Output of a DFT surrogate for materials that may not exist.

crystal  symmetry  theory  optical absorption per unit volume of a small spherical particle in water between 700 and 1350 nm [μm²/μm³]
Cd5Ge3  No. 69  ML-DFT-r2SCAN  3.24